Q: What does an ML model of a learned potential give for amorphous As–Sb–Se (20 at.% As, 26 at.% Sb and 54 at.% Se)?
A: The density is 4.86 g cm⁻³.

Task: estimate the ML model of a learned potential result for amorphous AlYSiLaOx (Al:Y:Si:La = 41:24:21:14).
Answer: density 3.96 g cm⁻³

Q: What does an ML model of a learned potential give for amorphous SrSiAlScOx (Sr:Si:Al:Sc = 47:29:17:7)?
A: The density is 3.64 g cm⁻³.

Task: estimate the ML model of a learned potential result for amorphous SiLaTiOx (Si:La:Ti = 65:21:14).
Answer: density 3.28 g cm⁻³

Q: What does an ML model of a learned potential give for amorphous Al76Si24 oxynitride with 27% N?
A: The density is 2.90 g cm⁻³.

Task: estimate the ML model of a learned potential result for amorphous Y40Si37Ti23 oxide.
Answer: density 3.95 g cm⁻³

Task: estimate the ML model of a learned potential result for amorphous GaAlSrOx (Ga:Al:Sr = 49:38:13).
Answer: density 3.77 g cm⁻³

Task: estimate the ML model of a learned potential result for amorphous Ge–Si–Se (8 at.% Ge, 15 at.% Si and 77 at.% Se).
Answer: density 3.54 g cm⁻³

Q: What does an ML model of a learned potential give for amorphous Mg-Al-Ca-Y-O-N (cation ratio Mg:Al:Ca:Y = 55:30:9:6, N/(N+O) = 0.15)?
A: The density is 3.13 g cm⁻³.

Task: estimate the ML model of a learned potential result for amorphous Ge–As–Te (49 at.% Ge, 22 at.% As and 29 at.% Te).
Answer: density 5.16 g cm⁻³

Q: What does an ML model of a learned potential give for amorphous Ga–Si–Te–Se–S (5 at.% Ga, 11 at.% Si, 66 at.% Te, 6 at.% Se and 12 at.% S)?
A: The density is 4.81 g cm⁻³.

Q: What does an ML model of a learned potential give for amorphous Ge–As–S (27 at.% Ge, 27 at.% As and 46 at.% S)?
A: The density is 3.38 g cm⁻³.

Task: estimate the ML model of a learned potential result for amorphous LaSiTaOx (La:Si:Ta = 46:43:11).
Answer: density 5.02 g cm⁻³

Task: estimate the ML model of a learned potential result for amorphous Ge–Si–As–S–O (14 at.% Ge, 13 at.% Si, 6 at.% As, 51 at.% S and 16 at.% O).
Answer: density 2.33 g cm⁻³

Q: What does an ML model of a learned potential give for amorphous As24Sb12Ge17S34Te13?
A: The density is 4.17 g cm⁻³.

Task: estimate the ML model of a learned potential result for amorphous Sr66Si27Al7 oxide.
Answer: density 3.95 g cm⁻³